Surrogate-model predictions

[ML-estimated r2SCAN+rVV10] Ca3GeO(121) on an AlF3(10-14) substrate: work of separation = 1.08 J/m²
[ML-estimated r2SCAN+rVV10] Y(0001) on Na2O(111) (antifluorite structure) (remark: this method failed a lab check: a work of adhesion's change between two substrates): work of separation = 0.67 J/m²
[ML-estimated r2SCAN+rVV10] ZnGa2O4(110) on a Ba3Nb2O8(01-12) substrate: work of separation = 1.47 J/m²
[ML-estimated r2SCAN+rVV10] Ag(110) on a NdRhO3(001) substrate (remark: this method failed a lab check: work of separation): work of separation = 1.6 J/m²
[ML-estimated r2SCAN+rVV10] Im-3m Nb(110) on C2/m NbTe2(20-1): work of separation = 2.03 J/m²
[ML-estimated r2SCAN+rVV10] Pb(111) on BaWO4(101) (scheelite structure) (remark: this method failed a lab check: a work of adhesion's change between two substrates): work of separation = 0.38 J/m²
[ML-estimated r2SCAN+rVV10] TiAlN2(110) [rock salt (100)] on a CuAl2(211) substrate: work of separation = 1.52 J/m²
[ML-estimated r2SCAN+rVV10] TaP(001) on a K2PtCl6(100) substrate (remark: this method failed a lab check: work of separation): work of separation = 1.99 J/m²
[ML-estimated r2SCAN+rVV10] KNbO3(010) on a SrTa2O6(100) substrate: work of separation = 2.26 J/m²
[ML-estimated r2SCAN+rVV10] CaH2(100) on a SbI3(0001) substrate: work of separation = 0.31 J/m²
[ML-estimated r2SCAN+rVV10] NbP(001) on a Ta2B(101) substrate: work of separation = 4.67 J/m²
[ML-estimated r2SCAN+rVV10] Ni2Si(100) on a Sr3As4(010) substrate (remark: this method failed a lab check: work of separation): work of separation = 1.73 J/m²
[ML-estimated r2SCAN+rVV10] P63/mmc ZrNi3(10-10) on P-3m1 Ag2BaS2(10-11) (remark: this method failed a lab check: work of separation): work of separation = 1.73 J/m²
[ML-estimated r2SCAN+rVV10] Cu2GeTe3(010) on a LiRhO2(10-14) substrate (remark: this method failed a lab check: work of separation): work of separation = 0.73 J/m²
[ML-estimated r2SCAN+rVV10] I4/mmm TiAl3(001) on P-3m1 CaI2(0001) (remark: this method failed a lab check: work of separation): work of separation = 0.4 J/m²
[ML-estimated r2SCAN+rVV10] LaGa2(10-12) on a CaMg2N2(0001) substrate (remark: this method failed a lab check: work of separation): work of separation = 1.23 J/m²
[ML-estimated r2SCAN+rVV10] Pm-3m AuZn(100) on Pmn21 WTe2(001): work of separation = 0.88 J/m²
[ML-estimated r2SCAN+rVV10] PbSb2O6(10-12) on a SrO(100) substrate: work of separation = 1.13 J/m²
[ML-estimated r2SCAN+rVV10] Nb(110) on an InGaP2(112) [zincblende (110)] substrate (remark: this method failed a lab check: work of separation): work of separation = 2.79 J/m²
[ML-estimated r2SCAN+rVV10] Pd2B(101) on a CaNb2O4(010) substrate (remark: this method failed a lab check: work of separation): work of separation = 1.62 J/m²
[ML-estimated r2SCAN+rVV10] SrCaSi(001) on an AlN(10-10) substrate: work of separation = 1.43 J/m²
[ML-estimated r2SCAN+rVV10] ZrH2(101) on a hexagonal GaN(11-20) substrate (remark: this method failed a lab check: work of separation): work of separation = 1.82 J/m²
[ML-estimated r2SCAN+rVV10] Co2AlSi2(11-20) on a CaIr2P2(10-10) substrate (remark: this method failed a lab check: work of separation): work of separation = 1.83 J/m²
[ML-estimated r2SCAN+rVV10] Ta2Ni(211) on a Bi(0001) substrate: work of separation = 2.15 J/m²
[ML-estimated r2SCAN+rVV10] cubic La(110) on a ThIr5(0001) substrate: work of separation = 4.64 J/m²
[ML-estimated r2SCAN+rVV10] MoP(0001) on a PtF4(100) substrate (remark: this method failed a lab check: work of separation): work of separation = 4.61 J/m²
[ML-estimated r2SCAN+rVV10] CoGa(110) on an YPd3(111) substrate: work of separation = 3.05 J/m²
[ML-estimated r2SCAN+rVV10] Mg(0001) on a PdGe(101) substrate: work of separation = 2.11 J/m²
[ML-estimated r2SCAN+rVV10] NbB2(0001) on a KLaTe2(0001) substrate (remark: this method failed a lab check: work of separation): work of separation = 0.5 J/m²
[ML-estimated r2SCAN+rVV10] Fm-3m ZrB12(110) on Fm-3m Au(110): work of separation = 3.15 J/m²
[ML-estimated r2SCAN+rVV10] Rh(001) on C(001) (diamond structure) (remark: this method failed its lab check): work of separation = 4.01 J/m²
[ML-estimated r2SCAN+rVV10] Fm-3m ErSb(100) on Cmcm Nb2B3(111): work of separation = 1.99 J/m²